ML estimates for real and hypothetical materials (not calculations).

When Sn(100) bonded to IrSi(010) is calculated with ML-r2SCAN+rVV10 (remark: this method failed a lab check), the reversible work per unit area to separate the interface into two free surfaces is 2.16 J m⁻².